Machine-learning estimates, not calculations

Compound & Functional & Remark & Result \\
\hline
Mo(110) bonded to SnO$_2$(101) (rutile type) & surrogate r2SCAN+rVV10 & this method failed a lab check: a work of adhesion's change between two substrates & work of separation (WoS) 3.83 J/m2 \\
hexagonal Ti$_2$InN(0001)/cubic LaNi$_2$(111) & surrogate r2SCAN+rVV10 & - & work of interfacial separation 3.07 J/m2 \\
trigonal CaCd$_2$P$_2$(0001)/cubic ZrO$_2$(111) & surrogate r2SCAN+rVV10 & - & work of interfacial separation 0.65 J/m2 \\
cubic YH$_2$(110)/tetragonal Co$_2$B(110) & surrogate r2SCAN+rVV10 & - & work of interfacial separation 3.27 J/m2 \\
Pm-3m ThRh3(110) on Pm-3m CoGa(110) & surrogate r2SCAN+rVV10 & - & work of interfacial separation 4.24 J/m2 \\
orthorhombic PtO$_2$(010)/cubic Ge(110) & surrogate r2SCAN+rVV10 & - & work of interfacial separation 3.07 J/m2 \\
orthorhombic Y$_4$C$_5$(010)/triclinic CaGe$_2$O$_5$(010) & surrogate r2SCAN+rVV10 & this method failed a lab check: work of separation & work of interfacial separation 1.62 J/m2 \\
cubic Li(111)/cubic Ni$_3$Si(110) & surrogate r2SCAN+rVV10 & - & work of interfacial separation 2.72 J/m2 \\
cubic Au(100)/tetragonal BaTe$_3$(101) & surrogate r2SCAN+rVV10 & this method failed a lab check: work of separation & work of interfacial separation 1.14 J/m2 \\
cubic TmTl(111)/hexagonal BeO(10$\bar{1}$0) & surrogate r2SCAN+rVV10 & this method failed a lab check: work of separation & work of interfacial separation 1.48 J/m2 \\
hexagonal NbN(10$\bar{1}$1)/orthorhombic BaSi$_2$O$_5$(100) & surrogate r2SCAN+rVV10 & this method failed a lab check: work of separation & work of interfacial separation 1.17 J/m2 \\
tetragonal PrOBr(001)/orthorhombic ZnCl$_2$(100) & surrogate r2SCAN+rVV10 & - & work of interfacial separation 0.3 J/m2 \\
cubic ZrRh$_3$(100)/orthorhombic Y$_3$Ge$_5$(011) & surrogate r2SCAN+rVV10 & - & work of interfacial separation 4.17 J/m2 \\
cubic Ge(110)/cubic Mg$_2$Sn(110) & surrogate r2SCAN+rVV10 & - & work of interfacial separation 1.38 J/m2 \\
tetragonal In(001)/cubic Pd(100) & surrogate r2SCAN+rVV10 & - & work of interfacial separation 3.49 J/m2 \\
I4/mcm Cr5B3(001) on Fm-3m BaO(100) & surrogate r2SCAN+rVV10 & this method failed a lab check: work of separation & work of interfacial separation 1.5 J/m2 \\